Fm-3m TiN(100) on P-3m1 SrZn2P2(10-11) by ML-r²SCAN+rVV10 with HSE06 band edges (remark: this method failed a lab check) → n-type Schottky barrier height 0.4 eV
MgGe₂O₆ (No. 60), point defect V_Mg⁰, Mg-rich by ML-r²SCAN+U → E_f 10.5 eV
amorphous La79Ti21 oxide by ML-r²SCAN+rVV10 (remark: a learned potential made the glass) → Young's modulus of elasticity 84 GPa
β-Al0.25In0.25Ga1.5O3/β-Al1.5In0.25Ga0.25O3 on β-AlGaO3(010) by an ML model of a dielectric-dependent hybrid with spin–orbit coupling (remark: this method failed a lab check) → barrier height for electrons going from β-Al₀.₂₅In₀.₂₅Ga₁.₅O₃ to β-Al₁.₅In₀.₂₅Ga₀.₂₅O₃ 1.0 eV
V₆O₇F₅ (No. 8) by ML-r²SCAN+U → rigidity modulus 71 GPa
MnB2 (R-3m), (01-18) surface by ML-DFT-PBEsol → E_surf 3.1 J/m²
NbCuO₃F (No. 2) by ML-r²SCAN and HSE06 → static dielectric constant 12
hafnium trisulphide (No. 63), point defect P_S by ML-DFT-HSE06 (remark: further charges may be stable) → E(+1/0) - E_VBM 0.8 eV
monoclinic celsian barium aluminum silicate, (310) facet by ML-DFT-r2SCAN → E_surf 1.1 J/m²
amorphous arsenic-antimony-selenium (38 at.% As, 15 at.% Sb and 47 at.% Se) by ML-DFT-r2SCAN (remark: a learned potential made the glass) → static dielectric constant 16
SrSnO3/KTaO3 on BiScO3(001) by an ML model of a dielectric-dependent hybrid with spin–orbit coupling (remark: this method failed a lab check) → barrier height for electrons going from SrSnO₃ to KTaO₃ -0.2 eV
Pd₄Sr (No. 139) by ML-DFT-r2SCAN → rigidity modulus 35 GPa
Al₅Lu₂YO₁₂ (No. 2) by ML-DFT-HSE06 → predicted band gap 6.4 eV
HgCdPSe (Pmn21) by ML-r²SCAN+rVV10 → predicted band gap 0.2 eV
Zr₄MgAs₃ (No. 97) by ML-DFT-r2SCAN → rigidity modulus 64 GPa
rhombohedral AgScO₂ (01-12)/β-Li₃Sb (110) by ML-r²SCAN+rVV10 with HSE06 band edges → barrier height for holes going from AgScO₂ to Li₃Sb -2.6 eV